Cs2K4Mg3Be3P6 [I4/mmm]
functional: ML-r2SCAN+rVV10
hole mass: 1.07 m_e